{"formula": "Sb3YO6", "sg": "#8", "xc": "ML-HSE06", "estimated band gap Eg [eV]": 3.29}
{"formula": "NaPtCrO4", "sg": "#91", "xc": "ML-r²SCAN+U", "bulk modulus B [GPa]": 134}